Compound & Space group & System & Functional & Result \\
\hline
(001) GdNb3O9 surface & No. 11 & from the bulk band edges & ML-HSE & electron affinity (EA) 3.56 eV \\
K5SbO4F2 & No. 38 & - & ML-r2SCAN shifted to the HSE06 gap & long-wavelength Δn 0.0070 \\